A machine-learned model estimated all of the following values to approximate the stated functional; they are not calculations or measurements. Some random noise has been added.

The estimated DFT-HSE06 result for the binding energy of the added interstitial of an interstitial B atom held at a dopant-vacancy complex of composition SV in Si-I (remark: all defects neutral) is about 5.57 eV.
Here the total association energy (energy released when the vacancy and all dopants come together, all species neutral) for a vacancy with four Se on neighbouring lattice sites in germanium (Ge) is given by estimated DFT-HSE06 as 8.3 eV.
Q: What is the estimated DFT-HSE06 sequential binding energy (energy with which the preformed neutral cluster holds one further neutral interstitial) for an interstitial Na atom held at a vacant site bordered by three Bi in substitutional positions in Si? A: about 0.9 eV.
Estimated DFT-HSE06 E_bind (energy released on pairing) for neutral pair from neutral constituents for the Hf_Ge–Nb_i pair in diamond-cubic germanium (Fd-3m): 1.42 eV.
This section concerns interstitial N next to interstitial Sc in zinc-blende SiGe (F-43m, an ordered alloy), whose association energy (neutral defects, > 0 is attractive) in estimated DFT-HSE06 is about 2.77 eV.
Note that the estimated DFT-HSE06 binding energy (positive if they attract) (between neutral defects) for substitutional Al complexed with an O interstitial (Al_{Si}–Oᵢ) in diamond cubic Si (Fd3̄m) is about 0.5 eV.
The predicted binding energy (neutral pair from neutral constituents, isolated defects minus complex) for Bi on Si's site next to O on Si's site in zinc-blende SiGe (F-43m, an ordered alloy), using estimated DFT-HSE06, is 0.39 eV.
This section concerns a nearest-neighbor Pd_{Ge}–Na_{i} pair in zinc-blende Si0.5Ge0.5 (F-43m, chemically ordered alloy), whose association energy (energy cost of separating the pair) for neutral defects in estimated DFT-HSE06 is about 1.5 eV.
With exchange and correlation described by estimated DFT-HSE06, the interstitial detachment energy (cost of moving the added interstitial far from the cluster, all species neutral) for a vacancy with two Mg on neighbouring lattice sites in α-germanium after capturing the Li interstitial is about 1.0 eV.
With the estimated DFT-HSE06 functional, the binding energy (positive if they attract) (between neutral defects) for Y at a substitutional site adjacent to Ca at a substitutional site (YSi–CaSi) in diamond cubic elemental silicon (#227) works out to 2.7 eV.
In this work, the interstitial binding energy (relative to the existing neutral cluster and a distant neutral interstitial, positive if bound) for the SiV complex in germanium after capturing Cr at an interstitial site at the estimated DFT-HSE06 level is about 3.8 eV.
